CdIn2SiN4 (Pmn2_1, #31), neutral N-site vacancy (V_N), at the N-rich extreme by ML-r2SCAN => energy of formation 1.90 eV
(0001)-oriented SrVIn2SiGe6As3 surface (P3m1, #156) by ML-r2SCAN => work function 2.41 eV